Q: What does ML-DFT (r2SCAN) give for RuMgAg2In2 (P-3m1)?
A: The predicted E$_{gap}$ is 0.0 eV.

Q: What does ML-DFT (PBEsol) give for Ra$_3$SiAg$_4$Au$_2$S$_{12}$O$_2$ (P$\bar{1}$)?
A: The predicted E$_{gap}$ is 1.1 eV.

Q: What does ML-DFT (r2SCAN) give for Hf5Ge2Pt2 (Cm)?
A: The predicted E$_{gap}$ is 0.0 eV.

Task: estimate the ML-DFT (r2SCAN) result for HfNiAl (Pnma).
Answer: predicted E$_{gap}$ 0.0 eV

Q: What does ML-DFT (r2SCAN) give for Ti$_3$NbY$_2$N$_2$ (P3m1)?
A: The predicted E$_{gap}$ is 0.0 eV.

Task: estimate the ML-DFT (r2SCAN) result for Ba$_6$Zn$_2$Al (Immm).
Answer: predicted E$_{gap}$ 0.0 eV

Task: estimate the ML-r2SCAN+rVV10 result for CsRb$_2$VSe$_3$S (P2$_1$).
Answer: predicted E$_{gap}$ 1.5 eV

Task: estimate the ML-r2SCAN+rVV10 result for AlGaCoSe$_4$ (P$\bar{1}$).
Answer: predicted E$_{gap}$ 0.9 eV